Learned estimates of DFT results

ML-r2SCAN with HSE06's shift run on amorphous germanium-antimony-selenium (34 at.% Ge, 23 at.% Sb and 43 at.% Se) (remark: a learned potential made the glass; this method failed a lab check) finished: predicted optical band gap Eg from the Tauc plot = 0.64 eV
ML-r2SCAN+rVV10 with HSE06 band edges run on MoP(10-10) [P-6m2]/B(10-11) [R-3m] (remark: this method failed a lab check) finished: n-type barrier height = 1.40 eV
ML-HSE06 hybrid DFT run on monoclinic CaCoN3 (C2/m) finished: electronic contribution to the dielectric constant = 6.07
ML-r2SCAN+rVV10 run on monoclinic SrZrSi2O7 (P2_1/c), (012) surface plane finished: specific surface energy = 1.37 J/m2
ML-r2SCAN+U run on orthorhombic Cs4BiFeO6 (Amm2) finished: predicted E_gap = 1.53 eV
ML-r2SCAN meta-GGA run on tetragonal Ta2Ir2InSb (I-42d) finished: predicted E_gap = 0.96 eV
ML-r2SCAN meta-GGA run on tetragonal CaIrSn (P4/nmm) finished: ΔEf = -0.60 eV atom⁻¹
ML-HSE06 + SOC run on InAs–In0.5Al0.0625Ga0.4375As heterointerface on InP(001) (remark: this method failed a lab check) finished: conduction band offset Ec(In0.5Al0.0625Ga0.4375As) − Ec(InAs) = 0.25 eV
ML-HSE06 hybrid DFT run on CuGaTeS (I212121) finished: electronic contribution to the dielectric constant = 8.1
ML-r2SCAN+rVV10 run on Ca3Fe2O5I2 (2L) (remark: this method failed a lab check) finished: ideal work of separation = 0.282 J/m2
ML-r2SCAN+rVV10 with HSE06 band edges run on Hf(0001) in contact with Sr-terminated SrZrO3(101) finished: n-type barrier height = 0.74 eV
ML-r2SCAN+U and HSE06 run on orthorhombic Ga3VO6 (Pna2_1) finished: total (electronic + ionic) dielectric constant = 14.6